Machine-learning estimates, not calculations

{"compound": "Nb(110) (Im3̄m)/ZrO₂(110) (Fm3̄m) junction", "method": "ML-r2SCAN+rVV10", "remark": "this method failed a lab check: work of separation", "W_sep [J m⁻²]": 2.2}
{"compound": "ScB₁₂(110) (Fm3̄m)/VH₂(111) (Fm3̄m) junction", "method": "ML-r2SCAN+rVV10", "W_sep [J m⁻²]": 2.8}
{"compound": "YIr₂(111) (Fd3̄m)/CsICl₂(011̄2) (R3̄m) junction", "method": "ML-r2SCAN+rVV10", "remark": "this method failed a lab check: work of separation", "W_sep [J m⁻²]": 2.6}
{"compound": "NbPd₃(101) (I4/mmm)/Si₂N₂O(100) (Cmc2₁) junction", "method": "ML-r2SCAN+rVV10", "remark": "this method failed a lab check: work of separation", "W_sep [J m⁻²]": 3.2}